# Surrogate-model predictions for materials that may not exist (not calculations)

Q: What does ML-r2SCAN meta-GGA give for a (102)-oriented surface of Pd6NiAlZr5Mg6 in I-4, No. 82?
A: The adsorption energy of S by r2SCAN is -3.27 eV.

Q: What does ML-r2SCAN meta-GGA give for Ga2InZn2 in I4/mmm, No. 139?
A: The estimated band gap is 0.00 eV.